Machine-learning estimates, not calculations

rhombohedral InSe (0001) covered by Nb3B2 (111) by ML-estimated r²SCAN+rVV10 (remark: this method failed a lab check: work of separation) => interface separation energy 1.91 J/m^2
Fddd TiSi2(111) on Pm-3m LaMg(110) by ML-estimated r²SCAN+rVV10 => interface separation energy 2.46 J/m^2
V5Si3 (110) covered by Mo2N (001) by ML-estimated r²SCAN+rVV10 => interface separation energy 4.34 J/m^2
Nb3B4 (001) covered by Nb2AlC (0001) by ML-estimated r²SCAN+rVV10 => interface separation energy 4.55 J/m^2
Ba2ZnO3 (010) covered by Au (111) by ML-estimated r²SCAN+rVV10 (remark: this method failed a lab check: work of separation) => interface separation energy 0.71 J/m^2
I4/mmm In(001) on Cmc21 K2Se3(010) by ML-estimated r²SCAN+rVV10 (remark: this method failed a lab check: work of separation) => interface separation energy 1.23 J/m^2
cubic ZnS (111)A covered by NiSb (0001) by ML-estimated r²SCAN+rVV10 (remark: this method failed a lab check: work of separation) => interface separation energy 2.12 J/m^2
LiZn (100) covered by TaC (100) by ML-estimated r²SCAN+rVV10 => interface separation energy 2.15 J/m^2
PrOI (001) covered by SrZn2P2 (10-11) by ML-estimated r²SCAN+rVV10 => interface separation energy 0.24 J/m^2
VN (100) covered by MoN (10-11) by ML-estimated r²SCAN+rVV10 => interface separation energy 2.81 J/m^2
Ti3Ge (101) covered by NiSb (10-10) by ML-estimated r²SCAN+rVV10 => interface separation energy 2.64 J/m^2
Nb5B6 (010) covered by Nb3Si (100) by ML-estimated r²SCAN+rVV10 => interface separation energy 4.36 J/m^2
NbTe2 (20-1) covered by Ru (0001) by ML-estimated r²SCAN+rVV10 => interface separation energy 2.06 J/m^2
Yb (110) covered by Ag (111) by ML-estimated r²SCAN+rVV10 => interface separation energy 1.86 J/m^2
Pt (110) covered by VH2 (111) by ML-estimated r²SCAN+rVV10 => interface separation energy 3.38 J/m^2
MgGeP2 (110) covered by ScSi (010) by ML-estimated r²SCAN+rVV10 (remark: this method failed a lab check: work of separation) => interface separation energy 1.74 J/m^2
Mg (0001) covered by Zr3Al3C5 (0001) by ML-estimated r²SCAN+rVV10 => interface separation energy 1.65 J/m^2
AlInN2 (010) [wurtzite (10-10)] covered by FePt (101) by ML-estimated r²SCAN+rVV10 (remark: this method failed a lab check: work of separation) => interface separation energy 1.77 J/m^2
SrMg2As2 (0001) covered by YAg (111) by ML-estimated r²SCAN+rVV10 (remark: this method failed a lab check: work of separation) => interface separation energy 1.44 J/m^2
Mo3Ga (100) covered by Sc3InN (100) by ML-estimated r²SCAN+rVV10 => interface separation energy 3.07 J/m^2
hexagonal Co (10-10) covered by SrMg (111) by ML-estimated r²SCAN+rVV10 => interface separation energy 2.66 J/m^2
LaP (100) covered by Ba3TiS5 (001) by ML-estimated r²SCAN+rVV10 => interface separation energy 0.61 J/m^2
MgTi2O5 (110) covered by Sr2Si (100) by ML-estimated r²SCAN+rVV10 => interface separation energy 1.19 J/m^2
WC (10-11) covered by ZrTe5 (021) by ML-estimated r²SCAN+rVV10 => interface separation energy 2 J/m^2